Machine-learning estimates, not calculations

Task: estimate the ML-estimated r2SCAN+rVV10 result for R-3m Ti8C5(0001) on P63/mmc Nb2GaC(0001).
Answer: work of separation 5.9 J/m²